Surrogate-model predictions

ML-r2SCAN+rVV10 predicts that the L12 VRh3(110)/NaTl-type LiGa(110) interface has a work of separation W_sep of 3.4 J m-2.
ML-r2SCAN+rVV10 gives the orthorhombic YSi(001)/trigonal Sc2C(10-10) interface a work of separation W_sep of 1.6 J m-2.